Estimated by a model fitted to DFT

When Pm-3m LaMg(100) on Fdd2 Y3Ge5(011) is calculated with ML-r2SCAN+rVV10, the work of separation is 2.7 J/m².
We ran ML-r2SCAN+rVV10 on tetragonal Hf3Ge2(111) deposited on hexagonal BaAgSb(10-12) (remark: this method failed a lab check: work of separation) and found that its work of separation is 1.9 J/m².
When fluorite-type NiSi2(111) deposited on half-Heusler LiZnN(100) is calculated with ML-r2SCAN+rVV10 (remark: this method failed a lab check: work of separation), the work of separation is 1.1 J/m².
We ran ML-r2SCAN+rVV10 on P-3m1 HfTe2(0001) on P4/mmm FePt(101) and found that its work of separation is 0.9 J/m².
When Fm-3m Fe3Al(100) on Im-3m Na(100) is calculated with ML-r2SCAN+rVV10, the work of separation is 1.1 J/m².
We ran ML-r2SCAN+rVV10 on cubic ZrMo2(100) deposited on tetragonal FePd(001) and found that its work of separation is 4.9 J/m².
We ran ML-r2SCAN+rVV10 on cubic LiCl(100) deposited on orthorhombic InGaN2(100) [wurtzite (11-20)] and found that its work of separation is 0.6 J/m².